Machine-learning estimates, not calculations

{"formula": "3C-SiC", "case": "complex of Sb replacing a Si atom and a Cu_i interstitial", "xc": "ML-estimated HSE06", "binding energy with the Fermi level at the conduction band's bottom [eV]": 0.65}
{"formula": "HfO2", "case": "Br(O) diffusing via V(O) [+1], polar orthorhombic", "xc": "ML-estimated r2SCAN", "rate-limiting migration barrier [eV]": 2.7}
{"formula": "diamond cubic Si", "sg": "Fd-3m", "case": "Ag_Si-N_Si pair", "xc": "ML-estimated HSE06", "binding energy (positive if they attract) (Ag_Si(0) + N_Si(+1) → Ag_Si–N_Si(+1)) [eV]": 1.61}